Output of a DFT surrogate for materials that may not exist:

Calculations on the (001) surface of tetragonal Be₅Pd₂Ru₄ (I4/mmm) with ML-RPBE yield an energy of oxygen adsorption with the revised Perdew–Burke–Ernzerhof (RPBE) functional of 0.6 eV.
Calculations on tetragonal CsMo₆Ni₁₄Rb₂₁S₃₆ (I4mm) with ML-DFT-r2SCAN yield a formation energy from the elements of -1.0 eV atom⁻¹.
With an ML model of a dielectric-dependent hybrid + SOC, we obtain for barium titanate/lanthanum scandate on Sr₀.₅Pb₀.₅HfO₃(001) (remark: this method failed a lab check) a VBM of BaTiO₃ relative to LaScO₃ of 0.4 eV.
Calculations on Co on Ge's site in CoGeTe (P21/c) with ML-DD-RSH-CAM (remark: further charges may be stable) yield a donor level (1+/0) above E_v of 0.1 eV.
Calculations on (Ta₂O₅)₀.₃₀₃(GeO₂)₀.₅₉₂(La₂O₃)₀.₁₀₆ glass with ML-DFT-r2SCAN (remark: a learned potential made the glass) yield an energy of formation (E_form) of -2.7 eV atom⁻¹.
Calculations on Ce(111) on HfO2(210) (polar orthorhombic hafnia structure) with ML-r2SCAN+rVV10 (remark: this method failed a lab check) yield an interfacial work of separation of 1.9 J m-2.
Calculations on Zr₅Si₃/gallium nitride (000-1) with ML-DFT-r2SCAN yield an energy per unit interface area of 0.4 J m-2.
With ML-DFT-r2SCAN, we obtain for trigonal BiGeO₆Sb (P-31c) an electronic part of the relative permittivity at the r²SCAN level of 4.6.
With ML-r2SCAN with HSE06's shift, we obtain for Ta₂₀Ge₅₆As₁₅Sb₉ glass (remark: a learned potential made the glass; this method failed a lab check) an estimated Tauc-plot optical bandgap of 1.1 eV.
With ML-r2SCAN with HSE06's shift, we obtain for (HfO₂)₀.₇₇₃(Al₂O₃)₀.₁₀₅(GeO₂)₀.₁₂₂ glass (remark: a learned potential made the glass; this method failed a lab check) an estimated Tauc-plot optical bandgap of 5.4 eV.
Calculations on tetragonal Ag₂CuO₄V (I-4) with ML-r2SCAN+rVV10 yield a bulk modulus B of 98 GPa.
With ML-r2SCAN+U, we obtain for triclinic Al₆Ge₄K₄O₁₅Se₄ (P-1) a hole effective mass m_h* of 6 mₑ.
Calculations on Mo₃Ge(100) [Pm-3n] on NaErS₂(10-14) [R-3m] with ML-r2SCAN+rVV10 (remark: this method failed a lab check) yield an interfacial work of separation of 1.4 J m-2.
With ML-r2SCAN with HSE06 band edges, we obtain for Li vacancy in Li3BO3 (R-3c) (remark: further charges may be stable) an acceptor level (0/1−) above E_v of 1.7 eV.
Calculations on Au vacancy in CuAuIn2S4 (Fmm2) with ML-DFT-HSE06 (remark: further charges may be stable) yield an acceptor level (0/1−) above E_v of 0.2 eV.
With ML-r2SCAN+rVV10, we obtain for rhombohedral MnO₈Pt₃ (R-3m) an electron band mass of 1.9 mₑ.
Calculations on Si₁₀Sb₁₈Te₇₂ glass with ML-r2SCAN+D3 (remark: a learned potential made the glass) yield an energy of formation (E_form) of 0.0 eV atom⁻¹.
With ML-r2SCAN+rVV10, we obtain for amorphous Hf66Zr25Zn9 oxynitride with 47% N (remark: a learned potential made the glass) a density ρ of 8.7 g/cc.
With ML-r2SCAN+rVV10, we obtain for hexagonal In₈PPd₁₆Sr₇ (P6₃/mmc) a formation energy from the elements of -0.7 eV atom⁻¹.
With ML-r2SCAN+U, we obtain for trigonal AlCs₂InO₄ (P-3m1) a formation energy from the elements of -2.1 eV atom⁻¹.
With ML-DFT-r2SCAN, we obtain for the (130) surface of monoclinic As₅BiGa₉SiY₂ (C2) an O adsorption energy (r2SCAN) of -0.9 eV.
Calculations on AlSeMo2O8 (P2/c) with ML-DFT-HSE06 yield an estimated band gap of 1.4 eV.
Calculations on calcium ferrite-type O₄Sc₂Sr with ML-DFT-r2SCAN yield a bulk modulus B of 153 GPa.
Calculations on GeWO5 (I4/mmm) with ML-DFT-r2SCAN yield a bulk modulus B of 191 GPa.
Calculations on Ta₂Ni/Ga₂AsP(001) with ML-r2SCAN with HSE06 band edges (remark: this method failed a lab check) yield an electron Schottky barrier of 1.1 eV.
With ML-r2SCAN with HSE06 band edges, we obtain for Lu on In2AsP(110) (remark: this method failed a lab check) an electron Schottky barrier of -0.2 eV.
With ML-HSE06 on a learned potential's paths, we obtain for O migration by the vacancy mechanism in SrGa2O4 (P21/m) (charge: -2, path: the easiest) a migration barrier of 0.8 eV.
With ML-r2SCAN+U, we obtain for Pr2CoTiO6 (P21/c) a shear modulus μ of 75 GPa.
With ML-HSE06 + SOC, we obtain for Al₀.₉₃₇₅Ga₀.₀₆₂₅Sb/Al₀.₆₈₇₅Ga₀.₃₁₂₅As₀.₁₈₇₅Sb₀.₈₁₂₅ on GaAs(001) (remark: this method failed a lab check) a CBM of Al₀.₆₈₇₅Ga₀.₃₁₂₅As₀.₁₈₇₅Sb₀.₈₁₂₅ relative to Al₀.₉₃₇₅Ga₀.₀₆₂₅Sb of 0.1 eV.
Calculations on magnesium germanium nitride (010) [Pna2₁] on top of sodium chloride (100) [Fm-3m], coincidence cell 2 with ML-r2SCAN+rVV10 with HSE06 band edges yield a VBM of MgGeN₂ relative to NaCl of 2.0 eV.
With ML-r2SCAN+rVV10, we obtain for 1L-SnO on a titanium carbide (100) electrode an unrelaxed W_sep of 0.8 J m-2.
Calculations on monoclinic Ba₂Ni₂Pt (Cm) with ML-DFT-r2SCAN yield a shear modulus μ of 14 GPa.